# Output of a DFT surrogate for materials that may not exist

ML-r2SCAN+rVV10 run on I-42d CuAlS2(101) on I41/amd ZrSiO4(110) (remark: this method failed a lab check) finished: work of separation (WoS) = 0.7 J m⁻²
ML-r2SCAN+rVV10 with HSE06 band edges run on orthorhombic SiS₂(010)/tetragonal ZnSiAs₂(101) stack, lattice match 2 finished: valence band offset Ev(SiS₂) − Ev(ZnSiAs₂) = -2.2 eV
ML-r²SCAN run on Pb₄SrSe₄S (space group C2/m), (201̄)-oriented surface finished: ionization potential (IP) = 4.7 eV
ML-r²SCAN run on ScVFeB2 (space group Pmmm) finished: bulk modulus B = 175 GPa
ML-r2SCAN+rVV10 with HSE06 band edges run on Ca₆Sb₂AsP (space group P2₁/c), C on the As site (C(As)) (remark: further charges may be stable) finished: trap level Et − Ev (0/-) = 0.8 eV
ML-r2SCAN+rVV10 run on Ge₂₈Zn₆₀S₁₂ glass (remark: a learned potential made the glass) finished: per-atom formation energy = 0.0 eV/atom
ML-r2SCAN+rVV10 run on Tl3SiNi2SnSe8 (space group Cm) finished: estimated electronic band gap = 0.1 eV
ML-r²SCAN run on BaAsPPdO₈ (space group P1) finished: mean κ_lat at 300 K with no phonon–isotope scattering (r2SCAN phonon BTE) = 2.9 W/m·K